Q: What does ML-r²SCAN+rVV10 give for β-ThCl4(001)/orthorhombic TlAgTe(100), coincidence cell 2?
A: The interface dipole (ID) is 0.5 eV.

Task: estimate the ML-r²SCAN+rVV10 result for Cd3SnHgPb6S12 (P21).
Answer: mean atomic volume 25 Å3/atom

Task: estimate the ML-DFT (r2SCAN) result for CrSiS (P-4).
Answer: birefringence δ 0.23

Task: estimate the ML-DFT (r2SCAN) result for Ba3Sc2(AsO4)4 (P21/c).
Answer: elastic stiffness constant C66 35 GPa

Q: What does ML-r²SCANh, of the electrons alone, at long wavelengths give for rhombohedral Hg3O12SrTi4 (R3, No. 146)?
A: The index of refraction is 2.5.

Q: What does ML-DFT (r2SCAN) give for LaYSr2 (P-6)?
A: The interband part of Im ε(ω) at a photon energy of 1.5 eV is 21.

Q: What does ML-DFT (r2SCAN) give for trigonal Mo8Ta3Zr (P3m1, No. 156)?
A: The interband part of Im ε(ω) at a photon energy of 2 eV is 35.

Q: What does ML-DFT (r2SCAN) give for Re(SnH4)2 (P-4n2)?
A: The θD is 219 K.